{"compound": "Mo0.78Ti0.12Si0.1 metallic glass", "method": "ML-r²SCAN", "remark": "a learned potential made the glass", "density [g/cm³]": 8.79}
{"compound": "monoclinic VMoF8", "space_group": "C2/m", "method": "ML-r2SCAN+U", "shear modulus μ [GPa]": 19.0}